Surrogate-model predictions

According to surrogate r²SCAN+rVV10, P4132 Mo3Al2C(110) on F-43m GaAs(110) (remark: this method failed a lab check: work of separation) has an ideal work of separation of 1.98 J m-2.
According to surrogate r²SCAN+rVV10, Cmcm CrB(021) on P63/mmc TaS2(0001) has an ideal work of separation of 2.77 J m-2.
At the surrogate r²SCAN+rVV10 level, Cmce Ga(111) on P4/mmm TiAl(001) shows an ideal work of separation of 4.28 J m-2.
According to surrogate r²SCAN+rVV10, NbGa3(112)/NaNO3(10-14) (remark: this method failed a lab check: work of separation) has an ideal work of separation of 0.53 J m-2.
According to surrogate r²SCAN+rVV10, P3121 IrGe4(0001) on Fm-3m TbTe(100) has an ideal work of separation of 1.43 J m-2.
At the surrogate r²SCAN+rVV10 level, P63/mmc Co(0001) on P63/mmc Hf(10-11) shows an ideal work of separation of 4.48 J m-2.
At the surrogate r²SCAN+rVV10 level, P6/mmm ZrB2(11-20) on I4/m Ti5Te4(110) shows an ideal work of separation of 1.86 J m-2.
According to surrogate r²SCAN+rVV10, Pd(111) on NbB(111) (remark: this method has passed no lab check, and failed one on pairs that react) has an ideal work of separation of 4.5 J m-2.
According to surrogate r²SCAN+rVV10, Co2FeSi(100)/ZrW2(111) has an ideal work of separation of 5.58 J m-2.
According to surrogate r²SCAN+rVV10, CaMoO4(001)/Ba4Sb2O(001) has an ideal work of separation of 0.69 J m-2.
According to surrogate r²SCAN+rVV10, P4/mmm TiAl(001) on Pm-3m YPt3(100) has an ideal work of separation of 6.7 J m-2.
At the surrogate r²SCAN+rVV10 level, Mg(10-11)/Pd(111) shows an ideal work of separation of 3.64 J m-2.
According to surrogate r²SCAN+rVV10, Zn2PN3(100)/Sr3V2O8(01-12) has an ideal work of separation of 1.09 J m-2.
According to surrogate r²SCAN+rVV10, C2/m CuAl(11-2) on R3m MoS2(0001) (remark: this method failed a lab check: work of separation) has an ideal work of separation of 0.64 J m-2.
According to surrogate r²SCAN+rVV10, Fe3Si(110)/TiAl3(001) has an ideal work of separation of 3.69 J m-2.
According to surrogate r²SCAN+rVV10, Nb5Se4(110)/Zr3GeO8(001) (remark: this method failed a lab check: work of separation) has an ideal work of separation of 1.14 J m-2.
According to surrogate r²SCAN+rVV10, Mo(110)/LaGaO3(100) (remark: this method failed a lab check: work of separation) has an ideal work of separation of 2.47 J m-2.
According to surrogate r²SCAN+rVV10, Pr2O2S(0001)/HgF2(111) has an ideal work of separation of 1.78 J m-2.
At the surrogate r²SCAN+rVV10 level, Pmn21 WTe2(001) on Pm-3m MgAg(110) shows an ideal work of separation of 0.78 J m-2.
According to surrogate r²SCAN+rVV10, I-42d CuInSe2(101) on P2/c ScTaO4(010) has an ideal work of separation of 0.47 J m-2.
At the surrogate r²SCAN+rVV10 level, Cu(001) on LiNbO3(11−20) (remark: this method failed a lab check: a work of adhesion's change between two substrates) shows an ideal work of separation of 0.91 J m-2.
At the surrogate r²SCAN+rVV10 level, I4/mmm HfH2(101) on R-3m RbLuSe2(0001) (remark: this method failed a lab check: work of separation) shows an ideal work of separation of 0.24 J m-2.
According to surrogate r²SCAN+rVV10, Fm-3m YB12(111) on P-3m1 SrMg2Sb2(0001) (remark: this method failed a lab check: work of separation) has an ideal work of separation of 1.65 J m-2.
According to surrogate r²SCAN+rVV10, PtGe(011)/NbGa3(101) has an ideal work of separation of 2.28 J m-2.
At the surrogate r²SCAN+rVV10 level, P63/mmc Nb2GaC(0001) on C2/m Nb6C5(11-1) shows an ideal work of separation of 4.2 J m-2.
According to surrogate r²SCAN+rVV10, R-3c Ni3C(01-12) on Fm-3m PtIn2(111) has an ideal work of separation of 2.79 J m-2.
At the surrogate r²SCAN+rVV10 level, ThRh3(110)/ferroelectric orthorhombic HfO2(110) (remark: this method failed a lab check: work of separation) shows an ideal work of separation of 2.1 J m-2.
According to surrogate r²SCAN+rVV10, Na(100)/TiPtGe(100) (remark: this method failed a lab check: work of separation) has an ideal work of separation of 1.51 J m-2.
According to surrogate r²SCAN+rVV10, Fm-3m PmPo(100) on P21/m Ta2Se3(10-1) has an ideal work of separation of 0.72 J m-2.
According to surrogate r²SCAN+rVV10, TaRu(101)/Pt2B(0001) has an ideal work of separation of 4.58 J m-2.
According to surrogate r²SCAN+rVV10, Zn(0001) on LaOBr(001) (matlockite structure) (remark: this method failed a lab check: a work of adhesion's change between two substrates) has an ideal work of separation of 0.27 J m-2.
At the surrogate r²SCAN+rVV10 level, Fm-3m NdTe(100) on Fm-3m ScSb(100) shows an ideal work of separation of 0.84 J m-2.